Estimates, from a fitted model

For each compound: ML-estimated work function Φ [eV]; ML-estimated energy of formation [eV atom⁻¹]; ML-estimated volume per atom [Å³]; ML-estimated characteristic Debye temperature [K]
GePbS2 (Pnma, No. 62) 4.70, -0.47, 23, 195
Cs2SeI6 5.05, -0.77, 43, 103
Hf4ZnCdS4N4 4.44, -1.52, 16.6, 322
Li2Al2SiS6 5.24, -1.31, 20, 375
Hf0.08Nb0.92C0.964 3.91, -0.74, 11.3, 748
EuO6 5.47, -1.11, 14.5, 242
ordered Al0.5In0.5As (F-43m, No. 216) 4.64, -0.44, 25, 301
Gd0.9Sr0.1B6 3.50, -0.46, 10.0, 629
Na7NbN4 3.21, -0.49, 15.4, 424
GaPSe4 (C2/m, No. 12) 5.27, -0.41, 27, 189
Ca0.8La0.2B6 2.63, -0.44, 10.2, 866
Tl3BiS3 4.54, -0.38, 27, 123
Ru0.75Pd0.25S1.9 5.28, -0.57, 15.6, 420
OsCrRh 5.00, -0.07, 13.4, 444
Be12Nb 4.77, -0.16, 8.8, 988
Cs5Te2Cl 2.52, -1.48, 46, 116